Estimates, from a fitted model

ML-estimated fundamental gap [eV]
Cu0.99Co2.01O4, 0.79
CdCO2, 3.67
RbPS3, 2.88
Y3BSe3O3, 2.14
Li0.41Zn0.8Ge1.2Ga0.59N3, 3.20
Ca3Ho2(PS4)4, 2.97
In0.76Al0.24P, 1.98
Ba2AlNbO6, 3.85
BeSiP2, 2.02
Na2SrSiS4, 4.33
FeBi2O6, 1.15
NaSmSe2, 2.85
CsCoSeO, 1.24
Rb2NaScBr6, 4.08
LaC3N5, 4.41
Ba2.7Sr0.3CeRu2O9, 0.76